Rough figures, taken from calculations and perturbed at random

| compound | space group | case | theory | remark | result |
|---|---|---|---|---|---|
| HfZrO4 | Pc | W_Hf substitution beside substitutional Al on the Zr sublattice, an ordered alloy | approximate HSE06 | - | ε(-1/-2) referenced to the valence band edge 4.14 eV |
| zinc-blende CdTe | F-43m | Cl atom occupying a Te site paired with a H interstitial | approximate HSE06 | - | neutral complex dissociation energy 1.64 eV |
| monoclinic ZrO2 | - | Al_Zr-Mg_Zr complex | approximate HSE06 | the host may rearrange around Al_Zr–Mg_Zr(+1); the host may rearrange around Mg_Zr(+1) | association energy for Al_Zr(0) + Mg_Zr(+1) → Al_Zr–Mg_Zr(+1) 1.22 eV |
| hexagonal GaN | - | Zn-on-Ga substitution adjacent to Ca substituting for Ga | approximate HSE06 | - | energy lowering upon pairing, Ca_Ga(0) + Zn_Ga(-1) → Ca_Ga–Zn_Ga(-1) 0.6 eV |
| polar orthorhombic HfO2 | - | Mg_Hf-Ta_Hf pair | approximate HSE06 | the host may rearrange around Mg_Hf–Ta_Hf(+1); the host may rearrange around Mg_Hf(0) | pair binding energy at total charge +1 0.27 eV |
| zinc-blende GaP | - | Mg in place of one Ga atom next to Mg substituting for Ga | approximate HSE06 | - | association energy for Mg_Ga(-1) + Mg_Ga(-1) + h⁺ → Mg_Ga–Mg_Ga(-1) 0.21 eV |
| β-Ga2O3 | C2/m | Hf_Ga-V_Ga pair | approximate HSE06 | Hf_Ga–v_Ga can rearrange into a lower defect | 0/-2 ionization level above the VBM 2.05 eV |
| InGaZnO4 | P2/m | Hf_In-O_i complex, an ordered alloy | approximate HSE06 | - | thermodynamic charge transition level (+1/-1) from the valence band 2.39 eV |
| hafnon, HfSiO4 | - | Hf vacancy in the first coordination shell of a single O vacancy | approximate HSE06 | the host may rearrange around v_Hf–v_O(+2) | binding energy of the complex formed via v_Hf(0) + v_O(+2) → v_Hf–v_O(+2) 1.56 eV |
| wurtzite AlN | P63mc | substitutional C on the N site in the first coordination shell of the B_Al substitutional defect | approximate HSE06 | - | binding energy (positive if they attract) (B_Al(0) + C_N(-1) → B_Al–C_N(-1)) 0.78 eV |
| BAs | F-43m | migration of interstitial In, zinc-blende, charge +1 | approximate r2SCAN | In r2SCAN another form that isn't compact lies up to 0.4 eV below the one that the barrier counts from | diffusion barrier (at least along [1 0 0]) 2.49 eV |
| 4H-SiC | - | Mg-on-Si substitution as a nearest neighbour of the F_C substitutional defect | approximate HSE06 | - | binding energy evaluated at the conduction band's bottom 2.08 eV |